- Ga3PO6 [Pna21]: ML-r2SCAN+U ΔE<sub>f</sub> -2.10 eV/atom